Machine-learning estimates for known or invented materials (not calculations):

ML-HSE run on Sc8Bi20B2Se9 (space group R-3m) finished: predicted band-gap energy = 0.00 eV
ML-HSE run on Y9Ga4Fe18Co3Au2 (space group R-3m, #166) finished: predicted band-gap energy = 0.00 eV
ML-HSE run on HfZrGeC (space group P63mc, #186) finished: predicted band-gap energy = 0.00 eV
ML-HSEsol run on Cs3BiO4 (space group P-1) finished: predicted band-gap energy = 3.16 eV
ML-G0W0 with spin-orbit coupling run on Zn3WN4 (space group P-43m) finished: predicted band-gap energy = 3.48 eV
ML-HSE run on TiCuAgAuSe4 (space group Cmmm, #65) finished: predicted band-gap energy = 0.00 eV
ML-HSE run on KCo5S8 (space group C2/m, #12) finished: predicted band-gap energy = 1.17 eV
ML-PBE0 run on K2BeGeTe4 (space group I-42m) finished: predicted band-gap energy = 1.54 eV
ML-HSE06+D3 run on AlCdB2AsSe3 (space group I41/a, #88) finished: predicted band-gap energy = 2.01 eV
ML-HSE run on Rb24Sc7GaF48 (space group Pbcm, #57) finished: predicted band-gap energy = 7.84 eV
ML-HSE run on NaScV2O7 (space group C2, #5) finished: predicted band-gap energy = 4.62 eV
ML-HSE run on half-Heusler LiGaSi finished: predicted band-gap energy = 0.46 eV
ML-HSE run on Tm3SbO3 (space group C2/m, #12) (remark: 4f levels left out) finished: predicted band-gap energy = 0.92 eV
ML-HSE run on Gd3O4(NO3) (space group P-1) finished: predicted band-gap energy = 3.64 eV
ML-HSE run on FrOCN (space group Ima2) finished: predicted band-gap energy = 5.49 eV
ML-HSE run on BiCu2AlS4 (space group Cm, #8) finished: predicted band-gap energy = 1.27 eV
ML-GW (G0W0 from r2SCAN) run on TbCrS3 (space group Cmcm, #63) (remark: 4f levels left out) finished: predicted band-gap energy = 1.10 eV
ML-HSE run on B2PH15C11F8 (space group P-1, #2) finished: predicted band-gap energy = 5.22 eV
ML-HSE run on Cu2HfSe3 (space group P63/mmc, #194) finished: predicted band-gap energy = 0.87 eV
ML-HSE run on Hf5O(AsO4)6 (space group R-3) finished: predicted band-gap energy = 6.32 eV
ML-HSE run on MnSi2Se4 (space group P-3m1) finished: predicted band-gap energy = 1.14 eV
ML-HSE run on Li4InTaO6 (space group C2, #5) finished: predicted band-gap energy = 5.62 eV
ML-DD-RSH-CAM with spin-orbit coupling run on CsZnPH4Br4 (space group P21/c, #14) finished: predicted band-gap energy = 7.02 eV
ML-HSE run on bromopyromorphite (Pb5(PO4)3Br) finished: predicted band-gap energy = 4.40 eV